These calculated values have been blurred a little, so none is exact

[approximate HSE] hafnia (HfO₂) (space group Pca2₁, no. 29), scandium-silicon pair (Sc_{Hf}–Si_{Hf}): transition level above valence band (-1/-2) = 5.18 eV
[approximate HSE] α-Al2O3 (space group R-3c), Ti on Al's site next to Zn on Al's site: transition level above valence band (-1/-2) = 7.33 eV
[approximate HSE] monoclinic ZrO2 (space group P21/c), C on O's site next to Ga on Zr's site (remark: the host may rearrange around C_O–Ga_Zr(+5); C_O–Ga_Zr(+5) may not be converged): transition level above valence band (+5/+3) = 2 eV
[approximate HSE] β-gallium(III) oxide, nitrogen-zirconium pair (N_{O}–Zr_{Ga}): transition level above valence band (+2/+1) = 1.53 eV
[approximate HSE] diamond cubic silicon, substitutional indium: transition level above valence band (0/-1) = 0.34 eV
[approximate HSE] 4H-silicon carbide (space group P6₃mc, no. 186), magnesium-carbon pair (Mg_{Si}–Cᵢ) (remark: Mg_Si–C_i can rearrange into a lower defect): transition level above valence band (-1/-2) = 2.35 eV
[approximate HSE] wurtzite AlN (space group P63mc), O on N's site next to Zn on Al's site (remark: at or just beyond a band edge in HSE06): transition level above valence band (0/-2) = 6.09 eV